ordered BaSr$_{0.5}$Ca$_{0.5}$ZrSnO$_{6}$ (space group P$\bar{1}$) | ML-DFT-r2SCAN | total (electronic + ionic) dielectric constant: 27.7